ML estimates for known or invented materials:

orthorhombic YVRh$_{2}$Sb$_{2}$ (space group Pmn2$_{1}$, No. 31), (110) surface plane by ML-r²SCAN => estimated gap at face 0.3 eV
rhombohedral Zn$_{3}$InNS$_{3}$ (space group R3m, No. 160), (11-20) surface plane by ML-r²SCAN => estimated gap at face 1.3 eV
cubic ordered GaSb$_{0.25}$As$_{0.75}$ (space group P-43m, No. 215), (210) surface plane by ML-r²SCAN+rVV10 => estimated gap at face 0.2 eV
orthorhombic BiMg$_{2}$VO$_{6}$ (space group Pnma, No. 62), (100) surface plane by ML-r²SCAN => estimated gap at face 2.9 eV
tetragonal SrVO$_{4}$ (space group I4$_{1}$/amd, No. 141), (101) surface plane by ML-r²SCAN => estimated gap at face 1.7 eV
monoclinic SnSb$_{2}$O$_{7}$ (space group P2$_{1}$/c, No. 14), (10-1) surface plane by ML-r²SCAN+U => estimated gap at face 1.0 eV
tetragonal Ra$_{4}$Sc$_{2}$O (space group I4/mmm, No. 139), (001) surface plane by ML-r²SCAN+rVV10 => estimated gap at face 0.4 eV
monoclinic ScWN$_{3}$ (space group P2$_{1}$/m, No. 11), (001) surface plane by ML-r²SCAN => estimated gap at face 1.7 eV